Predictions of a model fitted to DFT for possibly hypothetical materials (not first-principles results)

With an ML model of a dielectric-dependent hybrid+SOC, we obtain for β-Al0.75In0.5Ga0.75O3/β-Al0.75Ga1.25O3 on β-AlGaO3(−201) (remark: this method failed a lab check) a band offset CBM(β-Al0.75Ga1.25O3) − CBM(β-Al0.75In0.5Ga0.75O3) of 0.52 eV. With ML-DFT-r2SCAN, we obtain for HfZr2NiRh2In3 (Amm2) a plasma energy ħω_p of 2.82 eV. Calculations on Au4ZnIn2Ga3 (P3m1) with ML-DFT-r2SCAN yield a modulus of elasticity in shear of 19.5 GPa. With ML-r²SCAN+rVV10, we obtain for monolayer PbI2 on NiSi2(111) an unrelaxed interfacial cleavage energy of 0.24 J/m2. Calculations on Sr2La4BiSb2Pd6 (Fdd2) with ML-DFT-r2SCAN yield a plasma energy ħω_p of 1.34 eV. With ML-r²SCAN+rVV10, we obtain for Li4ZrSe2S2 (R3) a κL (avg., isotopically pure, 300 K, r2SCAN-BTE) of 3.10 W/(m·K). With ML-r²SCAN with HSE06 band edges, we obtain for Nb on Ti's site in In2Ti2O7 (C2/m) (remark: further charges may be stable) a (+/0) CTL above the VBM of 4.15 eV. With ML-DFT-r2SCAN, we obtain for CsBi2VO6 (P21/c) a r2SCAN-calculated ε_inf of 4.05. With ML-DFT-r2SCAN, we obtain for Mg2Ag (Fd-3m) a resistivity ρ at 300 K of 9.8 uOhm cm. Calculations on amorphous As62Al27Ta11 oxide with ML-DFT-r2SCAN (remark: a learned potential made the glass) yield an estimated band gap including tail states of 3.56 eV. With ML-r²SCAN+rVV10, we obtain for FeSe2(101) deposited on AuGeS2(101) (I-42d) (remark: this method failed a lab check) a work of separation of 0.79 J/m2. With ML-DFT-HSE06, we obtain for the (111) facet of Sr2ZrO4 (Pbam) (from the bulk band edges) an IP of 5.21 eV.